1. NaTa0.25Sb0.75O3–SrHfO3 heterointerface (substrate: KTa0.75Nb0.25O3(001)): an ML model of a dielectric-dependent hybrid + spin-orbit coupling (remark: this method failed a lab check) barrier height for electrons going from NaTa0.25Sb0.75O3 to SrHfO3 2.81 eV